These calculated values have been blurred a little, so none is exact.

We consider the Si0.75Ge0.25/Si(110) interface (remark: the alloy is an ordered stand-in), for which the approximate HSE06 hybrid DFT valence band offset (Si0.75Ge0.25 less Si) is 0.20 eV.
Question: For the interface of AlAs on GaAs(001), what is the valence band offset (AlAs less GaAs) in approximate r2SCAN meta-GGA? Answer: -0.66 eV.
Within the approximate r2SCAN meta-GGA approximation, the valence band offset (AlAs less GaAs) for the junction between the AlAs layer and the underlying (001)-oriented GaAs takes the value about -0.25 eV.
Approximate HSE06 hybrid DFT puts the valence band offset (Si0.5Ge0.5 less Si) for the Si0.5Ge0.5/Si(111) interface (remark: the alloy is an ordered stand-in) at 0.42 eV.
For a system consisting of the interface of In0.5Al0.5As on InP(001), the approximate r2SCAN meta-GGA valence band offset (In0.5Al0.5As less InP) is 0.04 eV.
Estimated valence band offset (Si0.75Ge0.25 less Si) for the Si0.75Ge0.25/Si(001) interface (remark: the alloy is an ordered stand-in) (approximate HSE06 hybrid DFT): about 0.2 eV.
